Estimated by a model fitted to DFT

body-centered cubic Nb(100)/distorted antiperovskite Ca₃AsN(100) by ML-predicted r2SCAN+rVV10 (remark: this method failed a lab check: work of separation) → work of separation 1.66 J/m²
CuAu-type NbIr(110)/hexagonal Ti(10-11) by ML-predicted r2SCAN+rVV10 → work of separation 5.38 J/m²
tetragonal CsAgO(110)/tetragonal MnO₂(110) by ML-predicted r2SCAN+rVV10 → work of separation 0.74 J/m²
hexagonal WC(11-20)/rhombohedral LaSb₅O₁₂(10-14) by ML-predicted r2SCAN+rVV10 (remark: this method failed a lab check: work of separation) → work of separation 2.35 J/m²
orthorhombic HfSi₂(010)/cubic ZnSe(100) by ML-predicted r2SCAN+rVV10 (remark: this method failed a lab check: work of separation) → work of separation 1.69 J/m²
P42/mnm RuO2(100) on Fm-3m TiN(100) by ML-predicted r2SCAN+rVV10 → work of separation 2.67 J/m²
L12 ThRh₃(100)/rhombohedral Ba₂NF(01-12) by ML-predicted r2SCAN+rVV10 (remark: this method failed a lab check: work of separation) → work of separation 0.87 J/m²
cubic PtAl(110)/anti-K2NiF4-type Ca₄Bi₂O(001) by ML-predicted r2SCAN+rVV10 (remark: this method failed a lab check: work of separation) → work of separation 1.44 J/m²
cuprite Cu₂O(110)/tetragonal LaCuOSe(102) by ML-predicted r2SCAN+rVV10 → work of separation 1.49 J/m²
Ru(0001) coating on PbF₂(110) by ML-predicted r2SCAN+rVV10 (remark: this method failed a lab check: a work of adhesion's change between two substrates) → work of separation 0.93 J/m²
cubic YPt₃(100)/cubic LaPd₃(100) by ML-predicted r2SCAN+rVV10 → work of separation 4.16 J/m²
cubic MgPd(111)/D03 LaMg₃(111) by ML-predicted r2SCAN+rVV10 → work of separation 2.82 J/m²